Estimated by a model fitted to DFT

Compound	Functional	Remark	W_sep [J/m^2]
Pnma Fe3C(110) on C2/m TiO(001)	surrogate r2SCAN+rVV10	-	2.74
Ce(111)/NbB(111) (CrB type)	surrogate r2SCAN+rVV10	this method has passed no lab check, and failed one on pairs that react	3.44
RuAl(110)/TaSi2(10−11) (C40 type)	surrogate r2SCAN+rVV10	this method has passed no lab check, and failed one on pairs that react	4.29
Fm-3m NbN(100) on Fm-3m La(100)	surrogate r2SCAN+rVV10	-	2.12
fcc Cu(111) on top of β′-NbRu(111)	surrogate r2SCAN+rVV10	-	3.81
β′-TaRu(111) on top of hexagonal GaN(11-20)	surrogate r2SCAN+rVV10	this method failed a lab check: work of separation	3.67
tetragonal TiAl(101) on top of hexagonal TiB2(10-11)	surrogate r2SCAN+rVV10	-	3.84
CaCu5-type YCo5(11-21) on top of orthorhombic BaCu2Se2(001)	surrogate r2SCAN+rVV10	this method failed a lab check: work of separation	2.93
orthorhombic ZnGeN2(100) on top of HfO2(001) (Pbca)	surrogate r2SCAN+rVV10	-	1.83
I4/mmm RbAgO(110) on R-3m Bi2Te3(0001)	surrogate r2SCAN+rVV10	-	0.33
cubic ScPt(111) on top of cubic Ir(110)	surrogate r2SCAN+rVV10	-	4.85
β′-NbRu(101) on top of cubic ZrO2(111)	surrogate r2SCAN+rVV10	this method failed a lab check: work of separation	2.16